Surrogate-model predictions for real and hypothetical materials

crystal & symmetry & system & theory & remark & result \\
\hline
HfMn₂Si₂O₉ & Cm, monoclinic & - & ML-DFT (r2SCAN) & - & m_e* 4.5 mₑ \\
In₆Be₂Ge₈SeS₂₀ & P2₁/c, monoclinic & - & ML-DFT (r2SCAN) & - & m_e* 0.59 mₑ \\
Sc₂CaS₄ & Pnma, orthorhombic & point defect Hᵢ, at the allowed chemical potentials that minimize its formation energy & ML-r2SCAN with HSE06 band edges & further charges may be stable & formation energy ΔE_f with the Fermi level at the center of the bandgap 1.38 eV \\
In₄Ba₃O₉ & P1̄, triclinic & - & ML-hybrid DFT (HSE06) & - & high-frequency dielectric constant ε_∞ 3.87 \\
junction between Ge and Si₀.₆₈₇₅Ge₀.₁₈₇₅Sn₀.₁₂₅, pseudomorphic on Si₀.₅Ge₀.₅(001) & - & - & ML-HSE06 + spin-orbit coupling & this method failed a lab check & valence-band offset (Ge minus Si₀.₆₈₇₅Ge₀.₁₈₇₅Sn₀.₁₂₅) 0.40 eV \\
SnZn₃K₄F₁₂ & P4̄, tetragonal & - & ML-DFT (r2SCAN) & - & m_e* 1.08 mₑ \\
PtCr₂Zr₃Mg₃ & P4/mmm, tetragonal & - & ML-DFT (r2SCAN) & - & electron-phonon resistivity at 300 K 45.4 μΩ cm \\
non-crystalline La₀.₅₈Al₀.₄₂O₀.₆₁₄N₀.₅₉ & - & - & ML-DFT (r2SCAN) & a learned potential made the glass & total dielectric constant (electronic + ionic) 22.6 \\
(001)-oriented Mo₄Ac₂O₁₅ surface & P1̄, triclinic & from the bulk band edges & ML-DFT (r2SCAN) & - & ionization potential 8.02 eV \\
Ca4Al13Cd6CoSn2 & Cmmm & - & ML-DFT (r2SCAN) & - & Drude plasma energy ħΩ_p 3.64 eV \\
monolayer GaSe on Mo(111) & - & - & ML-r2SCAN+rVV10 with HSE06 band edges & this method failed a lab check & n-type barrier height 1.16 eV \\
TiSe₂/monolayer PdSe₂ & - & - & ML-r2SCAN+rVV10 with HSE06 band edges & this method failed a lab check & n-type barrier height 1.61 eV \\